ML estimates (not calculations).

crystal; functional; remark; work of separation [J/m²]
K(110) on LiF(110) (rock salt structure); ML-r2SCAN+rVV10; this method failed a lab check; 0.22